YSbO3 (space group P2_1/c), I at the O position (I_O) by ML-HSE06 hybrid DFT (remark: further charges may be stable) => charge-state transition level (+/0) referenced to the VBM 2.7 eV
PdZrO4 (space group P2/c), missing O atom (v_O) by ML-HSE06 hybrid DFT (remark: further charges may be stable) => charge-state transition level (+/0) referenced to the VBM 1.2 eV
KInGe4Se6S4 (space group C222_1), S-on-Se antisite (S_Se) by ML-r2SCAN+rVV10 with HSE06 band edges (remark: further charges may be stable) => charge-state transition level (+/0) referenced to the VBM 0.2 eV
AlN (space group P6_3mc), Ti at the Al position (Ti_Al) by ML-r2SCAN with HSE06 band edges (remark: further charges may be stable) => charge-state transition level (+/0) referenced to the VBM 3.8 eV
Sr2P2S6 (space group P21/c), As on S's site by ML-HSE06 hybrid DFT (remark: further charges may be stable) => charge-state transition level (+/0) referenced to the VBM 1.4 eV
ScOCl (space group Cc), interstitial O by ML-HSE06 hybrid DFT (remark: further charges may be stable) => charge-state transition level (+/0) referenced to the VBM 1.1 eV
Ca3Ge8N14 (space group P21/c), Ge vacancy by ML-r2SCAN with HSE06 band edges (remark: further charges may be stable) => charge-state transition level (+/0) referenced to the VBM 1.6 eV
HfO2 (space group Pbcn), O self-interstitial (O_i) by ML-HSE06 hybrid DFT (remark: further charges may be stable) => charge-state transition level (+/0) referenced to the VBM 1.0 eV
tetragonal TbPO4, Cl at the O position (Cl_O) by ML-r2SCAN with HSE06 band edges (remark: further charges may be stable; 4f levels left out) => charge-state transition level (+/0) referenced to the VBM 4.7 eV
CaSc2S4 (space group Cccm), Ca-on-Sc antisite (Ca_Sc) by ML-r2SCAN with HSE06 band edges (remark: further charges may be stable) => charge-state transition level (+/0) referenced to the VBM 0.0 eV
HgCd2SeTe2 (space group Cmc2_1), Gd at the Hg position (Gd_Hg) by ML-HSE06 hybrid DFT (remark: further charges may be stable; 4f levels left out) => charge-state transition level (+/0) referenced to the VBM 1.0 eV
Zn2CaTe3 (space group Cc), Te-on-Ca antisite (Te_Ca) by ML-HSE06 hybrid DFT (remark: further charges may be stable) => charge-state transition level (+/0) referenced to the VBM 0.6 eV